{"compound": "monoclinic SrCa2MoO6", "space_group": "P2_1/c, no. 14", "method": "ML-r2SCAN shifted to the HSE06 gap", "refractive index at 589 nm (along c)": 2.18}